Please note that all values here are machine-learned estimates of the indicated method's results, not actual calculations or measurements. Some random noise has been added.

Evaluating the work of separation (relaxed separated slabs minus the joined interface, per unit area, with the impurity on its preferred side) for the Pd(111)-on-baddeleyite-type ZrO2(111) interface carrying N at 0.40 monolayer coverage (remark: not checked against measurements) with ML-predicted r2SCAN gives about 0.2 J/m2.
The ML-predicted r2SCAN+rVV10 number for the work of separation after relaxation of the Au(001)/Al-ended 211 MAX-type Nb2AlC(0001) interface after the addition of 5.0 atoms/nm² of N (remark: this method has passed no lab check, and failed one on pairs that react) is 3.0 J/m².
The ML-predicted r2SCAN relaxed work of adhesion for Sn(100) bonded to rock salt-type HfC(001) with 0.58 ML of Cl in between (remark: not checked against measurements) is 0.7 J/m2.
If ML-predicted r2SCAN is used for Cu(001) on C-ended WC(0001) (tungsten carbide structure) with C at a dose of 7.8e14 cm^-2 trapped beneath the film (remark: not checked against measurements), the resulting relaxed adhesion energy (work per area to split the interface, minimized over which surface keeps the impurity) is about 1.7 J/m2.
Estimated relaxed work of separation (impurity left on the energetically preferred surface) for the Cu(111)/MoO2(010) (tugarinovite structure) junction incorporating 2.5 P atoms per square nanometre (remark: this method has passed no lab check, and failed one on pairs that react) (ML-predicted r2SCAN+rVV10): about 1.1 J/m2.
Applied to TiO2-ended BaTiO3(001) (cubic perovskite structure) coated with Ni(001), with B at a dose of 1.0e15 cm^-2 at the boundary (remark: not checked against measurements), ML-predicted r2SCAN gives the relaxed work of separation as 1.5 J/m2.
